Estimates from a network trained on simulations for materials that may not exist (not calculations)

formula, space group, theory, predicted band gap [eV]
As₂S₅, Cc, ML-r2SCANh, 2.83
SrNiAs₂RuPt₂W, C2/m, ML-r2SCAN, 0.00